Output of a DFT surrogate for known or invented materials (not calculations)

[ML-r²SCAN] MoCo2Rh in Cmcm, (001) surface: H₂O adsorption energy (r2SCAN) = -0.73 eV
[ML-BEEF-vdW, on RPBE's structures] rhombohedral La₂O₆PdZn in No. 148, (011̄2)-oriented surface: energy of adsorption Ead of hydrogen at the BEEF-vdW level = -1.39 eV
[ML-RPBE] tetragonal As₂Ni₂Sc in No. 129, (112)-oriented surface: oxygen adsorption energy calculated with the RPBE functional = -0.29 eV
[ML-BEEF-vdW, on RPBE's structures] triclinic Ag₃In₄LiTe₁₂Zn₄ in No. 2, (100)-oriented surface: energy of adsorption Ead of oxygen at the BEEF-vdW level = 1.39 eV
[an ML model of the study of adsorption in HSE06+D4 (starting from r²SCAN's structures)] orthorhombic IrMg₆Ni in No. 31, (100)-oriented surface: adsorption energy ΔE_H calculated with HSE06+D4 = -0.76 eV
[an ML model of the study of adsorption in HSE06+D4 (starting from r²SCAN's structures)] tetragonal B₂C₂Y in No. 140, (112)-oriented surface: adsorption energy ΔE_H calculated with HSE06+D4 = -0.83 eV
[ML-r²SCAN] cubic GaMo₄S₄Te₄ in No. 216, (100)-oriented surface: DFT-r2SCAN adsorption energy of atomic oxygen = 1.01 eV
[ML-r²SCAN] Ta2Hg2In in P4/m, (121) surface: DFT-r2SCAN adsorption energy of atomic hydrogen = -0.77 eV
[an ML model of the study of adsorption in HSE06 (starting from r²SCAN's structures)] rhombohedral As₄PSe₃Y₈ in No. 166, (011̄2)-oriented surface: hydrogen adsorption energy calculated with the HSE06 hybrid functional = 0.25 eV
[an ML model of the study of adsorption in HSE06+D4 (starting from r²SCAN's structures)] cubic AuIrSb in No. 198, (100)-oriented surface: adsorption energy ΔE_H calculated with HSE06+D4 = -0.62 eV
[ML-r²SCAN] trigonal PbSe₂Te₆Tl₉ in No. 164, (0001)-oriented surface: DFT-r2SCAN adsorption energy of atomic hydrogen = -0.07 eV
[ML-RPBE] VNi14Ga in Cm, (001) surface: carbon adsorption energy calculated with the RPBE functional = 1.99 eV